Formula  Method  Remark  EWF [eV]
film of largely disordered Ni3Al on Al2O3  ML-r²SCAN  a learned potential made the glass; this method failed a lab check  4.44
Sn3Lu on amorphous HfO2  ML-r²SCAN  a learned potential made the glass; this method failed a lab check  3.65
TiSi on amorphous Al2O3 with 4.5 O/nm² between them  ML-r²SCAN  a learned potential made the glass; this method failed a lab check  4.21
film of crystalline HfTiN2 on ZrO2  ML-r²SCAN  a learned potential made the glass; this method failed a lab check  3.54
film of LaRu on HfO2, with 2 O/nm² at the interface  ML-r²SCAN  a learned potential made the glass; this method failed a lab check  3.36
MgNi on amorphous HfO2  ML-r²SCAN  a learned potential made the glass; this method failed a lab check  3.39
film of IrBa on Al2O3  ML-r²SCAN  a learned potential made the glass; this method failed a lab check  3.30
film of largely disordered LuZr on HfSiO4, with 7 O/nm² at the interface  ML-r²SCAN  a learned potential made the glass; this method failed a lab check  3.62